These calculated values have been blurred a little, so none is exact

Compound, Space group, System, Theory, Remark, Result
low quartz (SiO2), -, C–H complex (C_O–H_i), approximate HSE06, -, "complex binding energy (C_O′ + H_i^• -> (C_O-H_i)^×, positive if bound) 4.33 eV"
sinoite (Si2N2O), -, O–vacancy complex (ON–VN), approximate HSE06, v_N can rearrange into a lower defect, "complex binding energy (O_N′ + V_N′ -> (O_N-V_N)′′, positive if bound) 0.6 eV"
cubic Sc2O3, "Ia-3, #206", F–N complex (FO–NO), approximate HSE06, -, "complex binding energy (neutral defects, positive if bound) 3.75 eV"
ZrSiO4, I41/amd, La on Zr's site next to interstitial H, approximate HSE06, -, "complex binding energy (La_Zr′ + H_i^• -> (La_Zr-H_i)^×, positive if bound) 0.73 eV"
Si, -, B–C complex (BSi–CSi), approximate HSE06, -, "complex binding energy (neutral defects, positive if bound) -0.62 eV"
monoclinic HfO2, P21/c, La on Hf's site next to Zr on Hf's site, approximate HSE06, the host may rearrange around La_Hf(+1), "complex binding energy (La_Hf^• + Zr_Hf^× -> (La_Hf-Zr_Hf)^•, positive if bound) 0.09 eV"
α-quartz GeO2, P3121, Hf on Ge's site next to Hf on Ge's site, approximate HSE06, -, "complex binding energy (EF at the CBM, positive if bound) -0.18 eV"
rutile SnO2, -, In–N complex (InSn–NO), approximate HSE06, -, "complex binding energy (neutral defects, positive if bound) 0.73 eV"
3C-SiC, "F-43m, #216", Al–Al complex (AlSi–AlSi), approximate HSE06, -, "complex binding energy (EF at midgap, positive if bound) -0.44 eV"
C, Fd-3m, S on C's site next to Si on C's site, approximate HSE06, -, "complex binding energy (S_C^× + Si_C^× -> (S_C-Si_C)^×, positive if bound) 0.06 eV"
theta-Al2O3, "C2/m, #12", Mg–Mg complex (MgAl–MgAl), approximate HSE06, -, "complex binding energy (Mg_Al^× + Mg_Al^• -> (Mg_Al-Mg_Al)^•, positive if bound) -0.15 eV"
monoclinic ZrO2, "P21/c, #14", Ca–Ga complex (CaZr–GaZr), approximate HSE06, the host may rearrange around Ca_Zr–Ga_Zr(0); the host may rearrange around Ca_Zr(0), "complex binding energy (neutral defects, positive if bound) 1.13 eV"
2H-WS2, -, Ta–H complex (Ta_W–H_i), approximate HSE06, -, "complex binding energy (Ta_W′ + H_i^• -> (Ta_W-H_i)^×, positive if bound) 0.93 eV"
alpha-SnO, -, Na–Y complex (NaSn–YSn), approximate HSE06, -, "complex binding energy (Na_Sn′ + Y_Sn^• -> (Na_Sn-Y_Sn)^×, positive if bound) 0.31 eV"
c-In2O3, -, Mo–H complex (Mo_In–H_i), approximate HSE06, -, "complex binding energy (EF at the CBM, positive if bound) -0.3 eV"
ZnTe, -, Cl–N complex (ClTe–NTe), approximate HSE06, -, "complex binding energy (EF at midgap, positive if bound) 0.35 eV"
hexagonal La2O3, -, F–N complex (FO–NO), approximate HSE06, a level of F_O(0) may be missing, "complex binding energy (neutral defects, positive if bound) 2.91 eV"
rhombohedral LaAlO3, R-3c, Ca on La's site next to interstitial H, approximate HSE06, -, "complex binding energy (neutral defects, positive if bound) 5.25 eV"
InP, -, O–S complex (OP–SP), approximate HSE06, -, "complex binding energy (EF at midgap, positive if bound) -0.18 eV"
AlN, -, C–Zn complex (CN–ZnAl), approximate HSE06, -, "complex binding energy (neutral defects, positive if bound) 1.07 eV"
cubic ZnS, -, Al–H complex (Al_Zn–H_i), approximate HSE06, -, "complex binding energy (EF at the VBM, positive if bound) -0.55 eV"
InGaZnO4, P2/m, "Si on Ga's site next to a vacancy of Zn, an ordered alloy", approximate HSE06, the host may rearrange around Si_Ga–v_Zn(+2); a lower state of Si_Ga–v_Zn(+2) may be missing; the host may rearrange around v_Zn(+1); a lower state of v_Zn(+1) may be missing, "complex binding energy (Si_Ga^• + V_Zn^• -> (Si_Ga-V_Zn)^••, positive if bound) 0.5 eV"
ZnO, -, F–N complex (FO–NO), approximate HSE06, -, "complex binding energy (neutral defects, positive if bound) 2.08 eV"
monoclinic Ga2O3, -, vacancy–vacancy complex (VGa–VO), approximate HSE06, v_Ga–v_O can rearrange into a lower defect; v_Ga can rearrange into a lower defect, "complex binding energy (neutral defects, positive if bound) 5.34 eV"
diamond-cubic Ge, Fd-3m, Ga on Ge's site next to In on Ge's site, approximate HSE06, -, "complex binding energy (Ga_Ge′ + In_Ge′ + 2 h⁺ -> (Ga_Ge-In_Ge)^×, positive if bound) 0.79 eV"
rutile TiO2, "P42/mnm, #136", Ga–vacancy complex (GaTi–VO), approximate HSE06, sensitive to the host's soft mode, "complex binding energy (Ga_Ti′ + V_O^• -> (Ga_Ti-V_O)^×, positive if bound) 0.2 eV"
hexagonal BN, -, B–Be complex (BN–BeB), approximate HSE06, B_N–Be_B(+3) may not be converged; B_N(+1) may not be converged, "complex binding energy (EF at the VBM, positive if bound) 5.81 eV"
zinc-blende ZnSe, F-43m, N on Se's site next to a vacancy of Zn, approximate HSE06, N_Se–v_Zn can rearrange into a lower defect, "complex binding energy (N_Se′ + V_Zn′′ -> (N_Se-V_Zn)′′′, positive if bound) -2.07 eV"